Properties predicted by machine learning for known or invented materials (not first-principles results)

crystal  symmetry  system  functional  remark  result
Ra$_{3}$Ta$_{4}$O$_{13}$  C2/c  (100) slab  ML-DFT-r2SCAN  -  surface energy 0.53 J/m²
TiCu$_{7}$Al$_{5}$  Imm2  -  ML-DFT-r2SCAN  -  plasma frequency 3.81 eV
SiGe(110) contacted by CaAl$_{2}$  -  -  ML-r2SCAN with HSE06 band edges  this method failed a lab check  electron barrier 0.65 eV
MgScInTeO$_{7}$  P$\bar{1}$  -  ML-r2SCAN, quasi-harmonic to first order  -  mean linear thermal expansion at 300 K by r2SCAN 6.6 10⁻⁶/K
LiAlGe  F$\bar{4}$3m  lithium-site magnesium, at the chemical potential limit most favorable to the defect  ML-r2SCAN with HSE06 band edges  further charges may be stable  formation energy with Fermi level in mid gap 0.39 eV
AlN  P63mc  Mn on Al's site  ML-DFT-r2SCAN  further charges may be stable  transition level above valence band (0/-1) 2.55 eV
Nb$_{30}$In$_{2}$Ir$_{3}$Ru$_{25}$  R$\bar{3}$  -  ML-DFT-r2SCAN  -  predicted band gap 0.00 eV
Ra$_{3}$IrO$_{6}$  C2/m  -  ML-DFT-r2SCAN  -  static dielectric constant 21.8
NaBa4Bi2B8O18Br3  P42nm  -  ML-DFT-r2SCAN  without LO-TO splitting  highest zone-center phonon 1462 cm⁻¹
BaSnO3/Ba0.5Ca0.5Sn0.75Ti0.25O3 on KSbO3(001)  -  -  an ML model of a dielectric-dependent hybrid with spin–orbit coupling  this method failed a lab check  hole barrier from the first layer into the second -0.13 eV
SrBi2Ta2O9  Cmc21  Ge on Bi's site  an ML model of the study of a defect (r2SCAN, against HSE06's band edges)  further charges may be stable  defect's formation energy in mid-gap, under the growth that favours it 1.46 eV
KAlNb$_{2}$O$_{7}$  Amm2  (010) slab  ML-r2SCAN+rVV10  -  surface energy 0.94 J/m²
Fm$\bar{3}$m Pb(100)/P4$_{2}$/mnm GeO$_{2}$(100) interface, lattice match 3  -  -  ML-r2SCAN+rVV10 with HSE06 band edges  this method failed a lab check  electron barrier -0.19 eV
P$\bar{3}$m1 Pr$_{2}$O$_{3}$(0001)/Fm$\bar{3}$m NaCl(100)  -  -  ML-r2SCAN+rVV10 with HSE06 band edges  4f levels left out  valence offset (film less substrate) 1.28 eV
Ca$_{8}$AlSn$_{2}$  P$\bar{6}$m2  -  ML-DFT-r2SCAN  -  formation energy -0.41 eV per atom
Al0.1875Ga0.8125N/In0.125Al0.5Ga0.375N on AlN(0001)  -  -  ML-HSE06 with spin–orbit coupling  this method failed a lab check  electron barrier from the first layer into the second -0.11 eV
junction between MgSe and GaP$_{1-x}$Sb$_{x}$ (x = 0.5), pseudomorphic on Al$_{0.9375}$Ga$_{0.0625}$P(001)  -  -  ML-HSE06 with spin–orbit coupling  this method failed a lab check  hole barrier from the first layer into the second -2.14 eV
Ga$_{44}$Se$_{42}$Ti$_{14}$ glass  -  -  ML-r2SCAN+rVV10  a learned potential made the glass  Young's modulus 56 GPa
Li$_{2}$CaAg$_{3}$Hg$_{3}$Bi$_{5}$  P$\bar{4}$m2  -  ML-r2SCAN+rVV10  -  predicted band gap 0.00 eV
largely disordered Y$_{3}$Ru on an a-Al$_{2}$O$_{3}$ substrate  -  -  ML-DFT-r2SCAN  a learned potential made the glass; this method failed a lab check  effective work function 3.26 eV
FeGeVO$_{6}$  P4$_{2}$nm  -  ML-r2SCAN+U  without LO-TO splitting  highest zone-center phonon 813 cm⁻¹
SiS$_{2}$ (silicon disulfide)  P$\bar{3}$m1  sulfur-site phosphorus  an ML model of the study of a defect (r2SCAN+rVV10, against HSE06's band edges)  further charges may be stable  defect's formation energy in mid-gap, under the growth that favours it 1.66 eV
Ti$_{0.8}$Ta$_{0.2}$O$_{2.1}$ glass  -  -  ML-r2SCAN+rVV10  a learned potential made the glass  density 4.93 g/cm³
junction between SrZr$_{x}$Sn$_{1-x}$O$_{3}$ (x = 0.5) and NaTa$_{x}$Sb$_{1-x}$O$_{3}$ (x = 0.5), pseudomorphic on LaAl$_{0.5}$Ga$_{0.5}$O$_{3}$(001)  -  -  an ML model of a dielectric-dependent hybrid with spin–orbit coupling  this method failed a lab check  hole barrier from the first layer into the second 0.21 eV
Hg$_{8}$Pb$_{3}$  P$\bar{1}$  -  ML-DFT-r2SCAN  -  predicted band gap 0.00 eV
Ti$_{2}$PdO$_{6}$  Cmmm  -  ML-r2SCAN+U  -  shear modulus 106 GPa
BaCe$_{2}$Ir$_{5}$  R$\bar{3}$m  -  ML-DFT-r2SCAN  -  bulk modulus 110 GPa
Fm-3m LiCl(100) on F-43m InP(110)  -  -  ML-r2SCAN+rVV10 with HSE06 band edges  -  valence offset (film less substrate) -2.76 eV
LiBaAs  P$\bar{6}$m2  barium-site yttrium, at the chemical potential limit most favorable to the defect  ML-r2SCAN+rVV10 with HSE06 band edges  further charges may be stable  formation energy with Fermi level in mid gap 0.58 eV
rock salt-type CaO(110) covered by Al$_{3}$Sc(111)  -  -  ML-r2SCAN+rVV10 with HSE06 band edges  -  electron barrier 1.38 eV
TbAgGe  P6$_{3}$mc  -  ML-DFT-r2SCAN  -  plasma frequency 1.54 eV
BiCoF5  C2/c  -  ML-r2SCAN+U  without LO-TO splitting  highest zone-center phonon 506 cm⁻¹